Surrogate-model predictions

wurtzite gallium mononitride (P63mc, No. 186), Hf_Ga-K_i pair
functional: estimated HSE06
E_bind for Hf_Ga^• + K_i^• → (Hf_Ga-K_i)^•• (positive if bound): -0.35 eV

zinc-blende InP (F-43m), Ag on In's site next to interstitial C
functional: surrogate HSE06
E_bind for neutral defects (positive if bound): 2.27 eV